Predictions of a model fitted to DFT for known or invented materials (not calculations).

ML-r2SCAN meta-GGA run on Ba7Fe(LaO3)6 (space group R-3, #148) finished: Debye temperature from the mean phonon frequency = 431 K
ML-r2SCAN meta-GGA run on Sr2Ca2P2S (space group I4/mmm, #139) finished: Debye temperature from the mean phonon frequency = 324 K
ML-r2SCAN meta-GGA run on Na2BeSiSe4 (space group P21) finished: Debye temperature from the mean phonon frequency = 382 K
ML-r2SCAN meta-GGA run on Zr2Al (space group Fd-3m, #227) finished: Debye temperature from the mean phonon frequency = 341 K
ML-r2SCAN meta-GGA run on CrGe4SbPt2O12 (space group P1, #1) finished: Debye temperature from the mean phonon frequency = 719 K
ML-r2SCAN+U run on SrPt2Se6 (space group P-31m, #162) finished: Debye temperature from the mean phonon frequency = 283 K
ML-r2SCAN meta-GGA run on Zn2NCl (space group Pna21) finished: Debye temperature from the mean phonon frequency = 511 K
ML-r2SCAN+rVV10 run on Ag2HgSnSeS3 (space group Cm, #8) finished: Debye temperature from the mean phonon frequency = 286 K
ML-r2SCAN meta-GGA run on SrIn2As2 (space group R-3m, #166) finished: Debye temperature from the mean phonon frequency = 244 K
ML-r2SCAN meta-GGA run on Hg4PtO6 (space group R-3c, #167) finished: Debye temperature from the mean phonon frequency = 532 K
ML-r2SCAN meta-GGA run on Am(OH)3 (space group P63/m) finished: Debye temperature from the mean phonon frequency = 1655 K
ML-r2SCAN meta-GGA run on GdSbO4 (space group P-1, #2) finished: Debye temperature from the mean phonon frequency = 688 K
ML-r2SCAN meta-GGA run on FAl (space group P-42_1m, #113) finished: Debye temperature from the mean phonon frequency = 548 K
ML-r2SCAN+rVV10 run on Ag2CdSnOS3 (space group Cm, #8) finished: Debye temperature from the mean phonon frequency = 367 K
ML-r2SCAN meta-GGA run on RbBPO4F (space group Cc, #9) finished: Debye temperature from the mean phonon frequency = 1009 K
ML-r2SCAN meta-GGA run on SrLa2Nb3NO7 (space group P-62m, #189) finished: Debye temperature from the mean phonon frequency = 621 K
ML-r2SCAN+rVV10 run on GeSbS3 (space group R-3, #148) finished: Debye temperature from the mean phonon frequency = 365 K
ML-r2SCAN meta-GGA run on Ru2In5 (space group P4/mbm, #127) finished: Debye temperature from the mean phonon frequency = 241 K
ML-r2SCAN meta-GGA run on cubic GdNiSb finished: Debye temperature from the mean phonon frequency = 253 K
ML-r2SCAN meta-GGA run on Ba3Sm2O6 (space group R-3c, #167) finished: Debye temperature from the mean phonon frequency = 428 K
ML-r2SCAN+rVV10 run on Y2Sn2Se5 (space group P-3m1) finished: Debye temperature from the mean phonon frequency = 223 K
ML-r2SCAN+rVV10 run on Ba2ZnBiH (space group Cmc2_1, #36) finished: Debye temperature from the mean phonon frequency = 389 K
ML-r2SCAN+rVV10 run on HgNbO3 (space group P-1, #2) finished: Debye temperature from the mean phonon frequency = 622 K
ML-r2SCAN meta-GGA run on Be(H2PO2)2 (space group R-3, #148) finished: Debye temperature from the mean phonon frequency = 1610 K